Co<sub>3</sub>PbSBrO<sub>4</sub> [R3] by ML-r2SCAN and PBEsol+U => static dielectric constant 13.6
C6H10N2O4 [R-3m] by ML-r2SCAN => static dielectric constant 3.99